Surrogate-model predictions

| Crystal | Theory | Remark | Work of separation [J/m²] |
|---|---|---|---|
| Cu3Au (111)–diamond-structured C (110) interface | ML-r2SCAN+rVV10 | this method failed its lab check | 2.7 |
| tetragonal BaTiO3 (100) covered by rhombohedral RbHoS2 (0001) | ML-r2SCAN+rVV10 | - | 0.5 |
| cubic Bi12GeO20 (100) covered by rhombohedral Mo3Te4 (10-11) | ML-r2SCAN+rVV10 | this method failed a lab check: work of separation | 0.5 |
| cubic HfB12 (110) covered by cubic TbZn (110) | ML-r2SCAN+rVV10 | - | 3.7 |